Every entry in this file is a machine-learned estimate of what the listed functional would return, not a calculated or measured result. Some random noise has been added.

If surrogate HSE06 hybrid DFT is used for interstitial Au next to interstitial Ti in wurtzite AlN (P63mc), the resulting Eb (neutral pair from neutral constituents, positive = bound) is 2.57 eV.
We consider the Ir (111)/rutile-structured OsO2 (110) interface after the addition of 10.0 atoms/nm² of S (remark: not checked against measurements), for which the surrogate r2SCAN meta-GGA relaxed work of separation (cost per unit area of detaching the film, with the impurity on the more favourable face) is 0.9 J m⁻².
With the surrogate HSE06 hybrid DFT functional, the E_b (energy cost of separating the pair) for neutral pair from neutral constituents for the Ti(Al)-B(i) associate in alpha-alumina (R-3c) works out to 2.2 eV.
For N occupying one Si site at an interface site in the a-Ti0.8Si0.2O2/SiGe (001) stack (remark: an idealized interface; a learned potential made the glass), we find the surrogate r2SCAN meta-GGA energy of segregation (dopant at the optimal interface site minus dopant in the semiconductor) to be -2.09 eV.
If you need the binding energy (neutral pair from neutral constituents, > 0 is attractive) for the Al interstitial neighboring the Ru interstitial in zinc-blende Si<sub>0.5</sub>Ge<sub>0.5</sub> (F-43m, ordered alloy phase), surrogate HSE06 hybrid DFT gives 1.13 eV.
Within the surrogate r2SCAN meta-GGA approximation, the relaxed work of adhesion for Sb (0001) deposited over Zr at a dose of 1.4e15 cm^-2 on anti-CdI2-structured Ta2C (01-11) (remark: not checked against measurements) takes the value 2.8 J m⁻².
In surrogate HSE06 hybrid DFT, the binding energy (positive if they attract) (between neutral defects) associated with Sc on Al's site next to interstitial Co in wurtzite AlN (P63mc) is 0.8 eV.
Entry for Rh (111) in contact with Sr-ended orthorhombic perovskite-structured SrHfO3 (101) across an interface containing Si at 0.57 monolayer coverage (remark: not checked against measurements): surrogate r2SCAN meta-GGA relaxed work of separation (impurity left on the energetically preferred surface) = 1.4 J m⁻².
The Eb (isolated defects minus complex) for neutral defects for Br on Si's site next to Se on Si's site in diamond cubic Si (Fd-3m), according to surrogate HSE06 hybrid DFT, is about 2.4 eV.
[surrogate r2SCAN meta-GGA] The interfacial dopant segregation energy for an interface between MoNi4 and Si (111) containing interstitial Co (remark: an idealized interface) is -1.9 eV.
For a vacancy–Be defect pair (VO–BeHf) in monoclinic HfO2, the surrogate HSE06 hybrid DFT binding energy (neutral pair from neutral constituents, positive means attraction) is 5.5 eV.
The surrogate r2SCAN meta-GGA value of the segregation energy (minimum dopant energy over interface sites minus its energy within the semiconductor) for an interface between Y5Ge3 (Mn5Si3 type) and Si (111) containing one Bi atom in place of a host Si atom (remark: an idealized interface) is -1.7 eV.
At the surrogate r2SCAN meta-GGA level, the relaxed interfacial work of separation for the Sb (0001)/K2NiF4-structured Sr2TiO4 (001) interface after the addition of H at 1.00 monolayer coverage (remark: not checked against measurements) is 0.3 J m⁻².
Note on the Rh (001)-on-spinel-structured ZnGa2O4 (001) interface carrying P at a dose of 8.7e14 cm^-2 (remark: this method failed a lab check: a work of adhesion's change between two substrates): relaxed film-substrate work of separation with surrogate r2SCAN+rVV10 is about 1.09 J m⁻².
Q: What is the surrogate r2SCAN+rVV10 separation energy per unit area (after relaxation, impurity kept on the side that minimizes the energy) for a film of Ir (111) on Pt-ended delafossite-structured PtCoO2 (0001) with a sheet density of 1.0e15 O atoms per cm² at the interface (remark: this method has passed no lab check, and failed one on pairs that react)? A: about 3.0 J m⁻².
The value we adopt for the surrogate r2SCAN+rVV10 relaxed separation work of the Nb (110)/β-YF3-structured YF3 (010) interface with 6.0 atoms of N per square nanometre (remark: this method failed a lab check: a work of adhesion's change between two substrates) is 0.70 J m⁻².
